# Approximate values from a learned model (not simulated directly)

Task: estimate the ML-r2SCAN meta-GGA result for the interchange of one Fe atom and one W atom in Ba₅Fe₄Pb₃W (space group P2/m) (charge: 0).
Answer: E_f (close antisite pair) 0.7 eV

Q: What does ML-r2SCAN meta-GGA give for RuGa on top of AlN(0001)?
A: The interfacial energy σ is 2.2 J m⁻².

Task: estimate the ML model of the study of adsorption in HSE06 (starting from r²SCAN's structures) result for WF₂ (101) (space group I4/mmm).
Answer: energy of nitrogen adsorption with the Heyd–Scuseria–Ernzerhof (HSE06) functional 0.4 eV

Task: estimate the ML-HSE06 with spin–orbit coupling result for the AlAs₁₋ₓSbₓ (x = 0.8125)/InₓGa₁₋ₓSb (x = 0.875) heterojunction, pseudomorphic on GaSb(001) (remark: this method failed a lab check).
Answer: band offset CBM(In₀.₈₇₅Ga₀.₁₂₅Sb) − CBM(AlAs₀.₁₈₇₅Sb₀.₈₁₂₅) -0.5 eV

Task: estimate the ML-r²SCAN with HSE06's shift result for PS glass (atomic ratio P:S = 23:77) (remark: a learned potential made the glass; this method failed a lab check).
Answer: predicted Tauc gap 2.7 eV

Q: What does ML-r2SCAN meta-GGA give for Zr₁₉Hf₁₈O (space group R3̄)?
A: The compression modulus is 102 GPa.

Q: What does ML-r²SCAN with hybrid band edges give for a-NbO₁.₅₂N₀.₆₅/GaN (remark: a learned potential made the glass; this method failed a lab check)?
A: The electron barrier height is 0.2 eV.

Task: estimate the ML-HSE06 hybrid DFT result for HCoZnSb2 (space group P4/nmm).
Answer: predicted VBM–CBM gap 0.0 eV

Q: What does ML-r2SCAN meta-GGA give for CeTi₇O₁₆ (space group P1̄)?
A: The direction-averaged phonon thermal conductivity of the isotopically pure crystal at 300 K from the Boltzmann transport equation with r2SCAN is 2.6 W m-1 K-1.

Task: estimate the ML-r²SCAN+rVV10 result for Ca₇Al₁₄TlAs (space group C2/m).
Answer: free-carrier plasma frequency 2.8 eV

Q: What does ML-r2SCAN meta-GGA give for Na3Cd3Fe2As11 (space group Cmcm) (at 300 K)?
A: The lattice thermal conductivity κ_pure of isotopically pure material is 0.9 W m-1 K-1.

Task: estimate the ML-r2SCAN meta-GGA result for FePdAs3Se (space group P21) (remark: without LO-TO splitting).
Answer: maximum zone-center phonon frequency (no LO-TO splitting) 295 cm-1